Formula	Symmetry	Theory	Estimated band gap [eV]
trigonal Ca3MgCo2Ni6O20	#157	ML-evGW0	2.10
orthorhombic AlVSbAsO9	#16	ML-hybrid DFT (HSE06)	4.20